{"formula": "CsInSb4", "sg": "C2", "case": "temperature: 300", "xc": "ML-DFT (r2SCAN)", "isotopically pure average lattice thermal conductivity at room temperature (r2SCAN, BTE) [W/m-K]": 0.76}